an ML model of a dielectric-dependent hybrid + SOC predicts that the KNbO₃/AgNbO₃ interface on SrTiO₃(001) (remark: this method failed a lab check) has a valence band offset E_v(first layer) − E_v(second layer) of -0.87 eV. ML-r2SCAN meta-GGA gives a crystalline HfTiC₂/a-HfSiO₄ gate stack (remark: a learned potential made the glass) an unrelaxed W_ad of 1.21 J m⁻². ML-r2SCAN meta-GGA gives CoCu₃O₆Sc (space group C2) a modulus of elasticity in shear of 56 GPa. ML-r2SCAN with HSE06's shift predicts that a-Si₀.₆₅Al₀.₃₁Ge₀.₀₄O₁.₈₅ (remark: a learned potential made the glass; this method failed a lab check) has an estimated optical band gap (Tauc) of 6.02 eV. ML-HSE06 hybrid DFT gives Ho(TeO3)Cl (space group Pnma) (remark: 4f levels left out) an estimated band-gap energy of 5.37 eV. ML-r2SCAN+U+rVV10 gives CdMnO₄Ti (space group Pnma) an estimated band-gap energy of 2.01 eV. ML-r2SCAN with HSE06 band edges gives N on S's site in Bi3In5S12 (space group C2/m) (in the growth that favours it most) (remark: further charges may be stable) a formation energy with the Fermi level at midgap of 2.54 eV. ML-r2SCAN+rVV10 with HSE06 band edges gives Zn(0001) bonded to SrO(001) a Schottky barrier height for electrons of 2.18 eV. ML-r2SCAN meta-GGA gives CoNiRhV (space group Pmmm) a plasma frequency ω_p of 3.91 eV. ML-r2SCAN+rVV10 with HSE06 band edges predicts that R-3m Sb₂Te₃(0001) with a Pm-3m Pd₃Sn(100) overlayer (remark: this method failed a lab check) has a Schottky barrier height for electrons of -0.05 eV. ML-r2SCAN+rVV10 gives a-Sr₀.₈₉Si₀.₁₁O₁.₁₁ (remark: a learned potential made the glass) a Young's modulus of 54 GPa. ML-r2SCAN+rVV10 gives Sb(0001) bonded to Mo₂C(111) (remark: this method failed a lab check) a W_sep of 1.99 J m⁻².